# Values estimated by a neural network

PtPrF7 (P21/c, No. 14), neutral F vacancy, F-rich chemical potentials by ML-DFT-r2SCAN => formation energy E_f 3.32 eV
a-Zr0.7Ga0.3O1.85/ML WS2 interface by ML-r2SCAN with hybrid band edges (remark: a learned potential made the glass; this method failed a lab check) => conduction band offset (barrier for electrons) 1.35 eV
As28S64Te8 glass by ML-r2SCAN+rVV10 (remark: a learned potential made the glass) => elastic modulus (E) 13.8 GPa
H37Si48P10B5 glass (density 1.886 g/cm³) by ML-DFT-r2SCAN (remark: a learned potential made the glass) => static dielectric constant 10.5
two-layer Lu2CBr2 slab by ML-r2SCAN+rVV10 (remark: this method failed a lab check) => interfacial work of separation 0.240 J/m^2
FeSi (P-6m2, No. 187), (11-21) surface plane by ML-DFT-r2SCAN => vacuum work function 4.56 eV
Bi(0001) on Ta3N5(110) by ML-r2SCAN+rVV10 with HSE06 band edges => electron Schottky barrier 0.46 eV
BaMgF4(010) on BaSnO3(110), coincidence cell 4 by ML-r2SCAN+rVV10 (remark: this method failed a lab check) => separation work 0.97 J/m^2
ZrPtBa3S6 (Cc, No. 9), S_i diffusion, path: the easiest by ML-r2SCAN+rVV10 on a learned potential's paths => migration energy ΔE_m 0.74 eV
Rh (Fm-3m), dilute Si solute by ML-DFT-r2SCAN => heat of solution with respect to the pure elemental solute -1.57 eV
Ni7Ca9O21 (R-3c, No. 167) by ML-r2SCAN+U => electron effective mass 9.6 m_e
Cr3Ti (I-4, No. 82) by ML-DFT-r2SCAN => modulus of rigidity (G) 64 GPa